Values estimated by a neural network for known or invented materials (not simulated directly)

formula & symmetry & system & method & remark & result \\
\hline
Sc$_{2}$Si$_{2}$GeTe$_{5}$Se$_{3}$ & C2/m, No. 12 & - & ML-r2SCAN and r2SCAN+rVV10 & - & electronic dielectric constant 9 \\
SnGeF$_{4}$ & P6$_{3}$/m, No. 176 & - & ML-r²SCAN & - & ion-clamped dielectric constant (r²SCAN) 3.2 \\
MgAl$_{2}$SnSb$_{4}$ & I$\bar{4}$, No. 82 & - & ML-r2SCAN+rVV10 & - & G-modulus 24 GPa \\
K$_{3}$Gd$_{2}$Be$_{3}$FeF$_{18}$ & P1, No. 1 & - & ML-r²SCAN & - & estimated bandgap energy 2.8 eV \\
Tl$_{2}$Sr(CO$_{3}$)$_{2}$ & R$\bar{3}$m, No. 166 & - & ML-r2SCAN and HSE06 & - & electronic dielectric constant 3.3 \\
In$_{3}$Ga$_{2}$CoNi$_{2}$ & P$\bar{6}$2m, No. 189 & - & ML-r²SCAN & - & estimated bandgap energy 0.0 eV \\
a-LaSiAlO$_{x}$ (La:Si:Al = 56:36:8) & - & - & ML-HSE06 & a learned potential made the glass & estimated band gap (tail states included) 5.5 eV \\
a-SiAlMgTaO$_{x}$ (Si:Al:Mg:Ta = 59:24:12:5) & - & - & ML-r²SCAN & a learned potential made the glass & energy of formation -3.0 eV atom⁻¹ \\
β-Al$_{0.5}$In$_{0.25}$Ga$_{1.25}$O$_{3}$/β-(Al$_{x}$Ga$_{1-x}$)$_{2}$O$_{3}$ (x = 0.25) interface, coherently strained to (001)-oriented β-Al$_{0.75}$Ga$_{1.25}$O$_{3}$ & - & - & an ML model of a dielectric-dependent hybrid + SOC & this method failed a lab check & VBM of the first layer relative to the second layer 0.1 eV \\
SrTa4O11 & P6322 & neutral Ta vacancy, Ta-rich & ML-r²SCAN & - & E$_{form}$ 15.6 eV \\
Hf3Ag on amorphous Al2O3 with 4.5 O/nm² between them & - & - & ML-r²SCAN & a learned potential made the glass & rigid work of separation 2.9 J m-2 \\
TlNbWO$_{6}$(001) slab & Imma, No. 74 & - & ML-r²SCAN & - & VBM depth below vacuum 6.5 eV \\